IrTe2/1L-WS2 contact by ML-r2SCAN+rVV10 → energy per unit area to separate the interface into unrelaxed slabs 0.30 J/m^2
IrTe2/1L-TiS3 contact by ML-r2SCAN+rVV10 → energy per unit area to separate the interface into unrelaxed slabs 0.33 J/m^2
monolayer GaSe on CoSi2(111) by ML-r2SCAN+rVV10 → energy per unit area to separate the interface into unrelaxed slabs 0.32 J/m^2
monolayer HfSe2 on Mg(10-10) by ML-r2SCAN+rVV10 → energy per unit area to separate the interface into unrelaxed slabs 0.64 J/m^2